Rough figures, taken from calculations and perturbed at random

monoclinic HfO2 (P21/c), C on O's site next to Y on Hf's site | approximate HSE06 (remark: C_O–Y_Hf(+5) has rearranged away from the named sites; C_O–Y_Hf(+5) may not be converged) | transition level below conduction band (+5/+3) 3.99 eV